formula & symmetry & system & method & ionization potential (IP) [eV] \\
\hline
K$_3$CrO$_3$ (111) & C2/m & from the bulk band edges & ML-HSE06 & 2.50 \\